Estimated by a model fitted to DFT

We ran ML-predicted r2SCAN+rVV10 on the Sr(10-10)/Ba3P2O8(01-15) interface (remark: this method failed a lab check: work of separation) and found that its work of separation is 0.8 J/m².
When the Ti3B4(001)/BaZnO2(10-10) interface is calculated with ML-predicted r2SCAN+rVV10 (remark: this method failed a lab check: work of separation), the work of separation is 2.7 J/m².
When the hexagonal NbN(10-11)/SrMg(111) interface is calculated with ML-predicted r2SCAN+rVV10, the work of separation is 2 J/m².
When the Ta2C(0001)/CaI2(0001) interface is calculated with ML-predicted r2SCAN+rVV10 (remark: this method failed a lab check: work of separation), the work of separation is 0.4 J/m².
We ran ML-predicted r2SCAN+rVV10 on the Ca4P2O(001)/Sr3SiO(010) interface and found that its work of separation is 0.9 J/m².
When Pm-3m HfIr3(100) on I-42d CuPN2(101) is calculated with ML-predicted r2SCAN+rVV10 (remark: this method failed a lab check: work of separation), the work of separation is 3.6 J/m².
When the TmTl(111)/NiCl2(0001) interface is calculated with ML-predicted r2SCAN+rVV10 (remark: this method failed a lab check: work of separation), the work of separation is 1 J/m².
When P4/mmm Sr2Nb5O9(001) on Fm-3m Co2MnSi(111) is calculated with ML-predicted r2SCAN+rVV10, the work of separation is 2.3 J/m².
When the AgCl(100)/Cu2ZnSnS4(100) interface is calculated with ML-predicted r2SCAN+rVV10, the work of separation is 0.7 J/m².
We ran ML-predicted r2SCAN+rVV10 on the Pd(111)/TiAl-terminated Ti3AlC(001) interface (remark: this method has passed no lab check, and failed one on pairs that react) and found that its work of separation is 4.5 J/m².
We ran ML-predicted r2SCAN+rVV10 on the TaRu(110)/SnO2(110) interface (remark: this method failed a lab check: work of separation) and found that its work of separation is 3.1 J/m².
When the TiSi2(010) (Fddd)/Y2MoO6(110) interface is calculated with ML-predicted r2SCAN+rVV10 (remark: this method failed a lab check: work of separation), the work of separation is 1.1 J/m².
We ran ML-predicted r2SCAN+rVV10 on the Cr3Si(100)/IrO2(101) interface and found that its work of separation is 4.1 J/m².
When the TiSi(210)/TaN(10-10) (P-62m) interface is calculated with ML-predicted r2SCAN+rVV10, the work of separation is 3.6 J/m².
We ran ML-predicted r2SCAN+rVV10 on the KBrO3(11-20)/Sb2Te3(0001) interface and found that its work of separation is 0.2 J/m².
When the WN(10-10)/Cu2HgSiTe4(110) interface is calculated with ML-predicted r2SCAN+rVV10 (remark: this method failed a lab check: work of separation), the work of separation is 0.7 J/m².
We ran ML-predicted r2SCAN+rVV10 on the W5Si3(100)/B(01-12) interface (remark: this method failed a lab check: work of separation) and found that its work of separation is 3.3 J/m².
When F-43m SiGe(110) on P2/c GdTaO4(001) is calculated with ML-predicted r2SCAN+rVV10, the work of separation is 1 J/m².
We ran ML-predicted r2SCAN+rVV10 on the Lu(10-10)/Hf3Si2(100) interface and found that its work of separation is 3.1 J/m².
When Pm-3n Nb3Pt(110) on Im-3m Ta(110) is calculated with ML-predicted r2SCAN+rVV10, the work of separation is 4.7 J/m².
We ran ML-predicted r2SCAN+rVV10 on P-3m1 CaZn2P2(0001) on R-3c LaAlO3(10-11) and found that its work of separation is 0.9 J/m².
When the hexagonal La(0001)/Zr2InN(0001) interface is calculated with ML-predicted r2SCAN+rVV10, the work of separation is 2.5 J/m².
We ran ML-predicted r2SCAN+rVV10 on I41/amd Sn(110) on Fm-3m TiN(100) and found that its work of separation is 1 J/m².
When the TaC(100)/PdSi(101) interface is calculated with ML-predicted r2SCAN+rVV10, the work of separation is 2 J/m².